## (100) Gd3AlBi3SbO13 surface (space group Cmm2)
ML-RPBE results
nitrogen adsorption energy calculated with the RPBE functional: 2.16 eV

## Ce2SnC2 (space group C2/c), (101) surface
ML-RPBE results
hydrogen adsorption energy calculated with the RPBE functional: -0.25 eV

## HfNi2P12 (space group C2/c), (10-1) surface
ML-RPBE results
sulfur adsorption energy calculated with the RPBE functional: -0.33 eV

## (110) Be2SeS surface (space group P-42c)
ML-RPBE results
oxygen adsorption energy calculated with the RPBE functional: 1.22 eV

## (100) CrSn2Ge surface (space group Cmce)
ML-RPBE results
hydrogen adsorption energy calculated with the RPBE functional: 0.23 eV

## (001) TaPt2 surface (space group Pnma)
ML-RPBE results
hydrogen adsorption energy calculated with the RPBE functional: -0.28 eV

## (0001) K4Au7In2 surface (space group R-3m)
an ML model of the study of adsorption in HSE06 (starting from r2SCAN's structures) results
HSE06 adsorption energy of C: 4.28 eV

## (010) Ba2LaTiPd4 surface (space group P2/c)
an ML model of the study of adsorption in HSE06+D4 (starting from r2SCAN's structures) results
energy change on hydrogen adsorption using the HSE06 hybrid functional with Grimme's D4 dispersion: -0.59 eV

## (010) MgZn2C3 surface (space group Pnma)
ML-RPBE results
oxygen adsorption energy calculated with the RPBE functional: -0.09 eV

## Mn2Si (space group I4/mcm), (211) surface
ML-BEEF-vdW, on RPBE's structures results
BEEF-vdW hydrogen adsorption energy E_ads: -0.54 eV

## (410) CaZnP14 surface (space group Pnma)
ML-RPBE results
nitrogen adsorption energy calculated with the RPBE functional: 0.64 eV

## (10-1) Cu2MnSiTe4 surface (space group C2/m)
an ML model of the study of adsorption in HSE06+D4 (starting from r2SCAN+rVV10's structures) results
energy change on sulfur adsorption using the HSE06 hybrid functional with Grimme's D4 dispersion: -0.14 eV

## Ta2Sc3Ge (space group P63/mmc), (10-10) surface
an ML model of the study of adsorption in HSE06 (starting from r2SCAN's structures) results
HSE06 adsorption energy of H: -1.20 eV

## (110) Mn2FeRh surface (space group F-43m)
ML-RPBE results
RPBE-calculated adsorption energy E_ads for CH3: 0.58 eV

## (011) Dy2NiPtO6 surface (space group P21/c)
an ML model of the study of adsorption in HSE06+D4 (starting from r2SCAN's structures) results
energy change on hydrogen adsorption using the HSE06 hybrid functional with Grimme's D4 dispersion: -1.01 eV

## (100) Zn5CN2 surface (space group P2221)
ML-RPBE results
hydrogen adsorption energy calculated with the RPBE functional: -0.45 eV

## (71-2) ScAg2Zn2 surface (space group Cm)
ML-DFT (r2SCAN) results
r2SCAN-calculated hydrogen adsorption energy ΔE_H: -0.46 eV

## (021) Ba2AcReO6 surface (space group P-1)
ML-RPBE results
hydrogen adsorption energy calculated with the RPBE functional: -0.30 eV

## (001) BaSnN2 surface (space group P4/nmm)
ML-RPBE results
nitrogen adsorption energy calculated with the RPBE functional: 1.57 eV

## (110) Co2MnP surface (space group Fm-3m)
ML-RPBE results
RPBE-calculated adsorption energy E_ads for OH: -0.33 eV

## MoCrNi6 (space group P4/mmm), (001) surface
ML-RPBE results
hydrogen adsorption energy calculated with the RPBE functional: -0.47 eV

## (100) Rb2Sr3Ti2PbO9 surface (space group P21)
an ML model of the study of adsorption in HSE06 (starting from r2SCAN's structures) results
HSE06 adsorption energy of F: 0.54 eV

## (10-10) Lu3CuGeSe7 surface (space group P63)
an ML model of the study of adsorption in HSE06 (starting from r2SCAN's structures) results
HSE06 adsorption energy of O: 0.76 eV

## (11-20) Lu2In2Te3Se surface (space group R3m)
an ML model of the study of adsorption in HSE06+D4 (starting from r2SCAN's structures) results
adsorption energy E_ads of CO calculated using HSE06 with the D4 dispersion correction: -0.73 eV